# Estimates from a network trained on simulations for materials that may not exist (not calculations)

ML-r2SCAN+rVV10 with HSE06 band edges predicts that cubic BaZrO3(100) on tetragonal AgLaOS(001) has a valence offset (film less substrate) of -1.4 eV.